{"formula": "Ge/Al0.5Ga0.5As0.5P0.4375Sb0.0625 on GaAs0.75Sb0.25(001)", "xc": "ML-HSE06+SOC", "remark": "this method failed a lab check", "electron barrier from Ge into Al0.5Ga0.5As0.5P0.4375Sb0.0625 [eV]": 0.22}
{"formula": "Si0.4375Ge0.5625/Si0.125Ge0.875 on GaAs(110)", "xc": "ML-HSE06+SOC", "remark": "this method failed a lab check", "electron barrier from Si0.4375Ge0.5625 into Si0.125Ge0.875 [eV]": 0.10}
{"formula": "In0.1875Al0.1875Ga0.625P/In0.0625Al0.625Ga0.3125As heterojunction grown on GaAs(001)", "xc": "ML-HSE06+SOC", "remark": "this method failed a lab check", "electron barrier from In0.1875Al0.1875Ga0.625P into In0.0625Al0.625Ga0.3125As [eV]": 0.16}
{"formula": "Al0.3125In0.6875P/Ge0.96875Si0.03125 heterojunction grown on InP(001)", "xc": "ML-HSE06+SOC", "remark": "this method failed a lab check", "electron barrier from In0.6875Al0.3125P into Si0.03125Ge0.96875 [eV]": -0.55}
{"formula": "Si0.59375Ge0.40625/Si0.65625Ge0.34375 on Si(001)", "xc": "ML-HSE06+SOC", "remark": "this method failed a lab check", "electron barrier from Si0.59375Ge0.40625 into Si0.65625Ge0.34375 [eV]": -0.02}
{"formula": "Ga0.5625Al0.4375As/GaP0.0625As0.9375 heterojunction grown on GaAs(001)", "xc": "ML-HSE06+SOC", "remark": "this method failed a lab check", "electron barrier from Al0.4375Ga0.5625As into GaAs0.9375P0.0625 [eV]": -0.33}
{"formula": "Hg0.625Mg0.375Se0.125Te0.875/CdTe on CdTe(001)", "xc": "ML-HSE06+SOC", "remark": "this method failed a lab check", "electron barrier from Hg0.625Mg0.375Se0.125Te0.875 into CdTe [eV]": 0.52}
{"formula": "CdSe/MgS0.125Se0.625Te0.25 heterojunction grown on ZnTe(001)", "xc": "ML-HSE06+SOC", "remark": "this method failed a lab check", "electron barrier from CdSe into MgS0.125Se0.625Te0.25 [eV]": 1.31}
{"formula": "Si0.65625Ge0.34375/In0.4375Al0.5625As0.1875P0.8125 on Si0.25Ge0.75(110)", "xc": "ML-HSE06+SOC", "remark": "this method failed a lab check", "electron barrier from Si0.65625Ge0.34375 into In0.4375Al0.5625As0.1875P0.8125 [eV]": 0.17}
{"formula": "Al0.6875In0.3125N/In0.0625Al0.1875Ga0.75N heterojunction grown on GaN(10−10)", "xc": "ML-HSE06+SOC", "remark": "this method failed a lab check", "electron barrier from In0.3125Al0.6875N into In0.0625Al0.1875Ga0.75N [eV]": 0.21}
{"formula": "InP0.8125As0.1875/In0.1875Al0.8125As0.625P0.375 heterojunction grown on GaAs(001)", "xc": "ML-HSE06+SOC", "remark": "this method failed a lab check", "electron barrier from InAs0.1875P0.8125 into In0.1875Al0.8125As0.625P0.375 [eV]": 0.38}
{"formula": "Si/In0.125Al0.625Ga0.25As0.5Sb0.5 heterojunction grown on Ge(110)", "xc": "ML-HSE06+SOC", "remark": "this method failed a lab check", "electron barrier from Si into In0.125Al0.625Ga0.25As0.5Sb0.5 [eV]": 0.28}
{"formula": "CdTe0.4375S0.5625/Cd0.625Mg0.375Se0.9375Te0.0625 heterojunction grown on CdS0.5625Te0.4375(110)", "xc": "ML-HSE06+SOC", "remark": "this method failed a lab check", "electron barrier from CdS0.5625Te0.4375 into Cd0.625Mg0.375Se0.9375Te0.0625 [eV]": 0.14}
{"formula": "Ga0.25Al0.75Sb/Al0.0625In0.9375As heterojunction grown on InAs(001)", "xc": "ML-HSE06+SOC", "remark": "this method failed a lab check", "electron barrier from Al0.75Ga0.25Sb into In0.9375Al0.0625As [eV]": -1.28}
{"formula": "In0.25Ga0.75As0.75Sb0.25/GaSb on InP(110)", "xc": "ML-HSE06+SOC", "remark": "this method failed a lab check", "electron barrier from In0.25Ga0.75As0.75Sb0.25 into GaSb [eV]": 0.57}
{"formula": "Cd0.8125Hg0.1875Se/In0.0625Ga0.9375As0.25Sb0.75 heterojunction grown on GaSb(001)", "xc": "ML-HSE06+SOC", "remark": "this method failed a lab check", "electron barrier from Hg0.1875Cd0.8125Se into In0.0625Ga0.9375As0.25Sb0.75 [eV]": 0.50}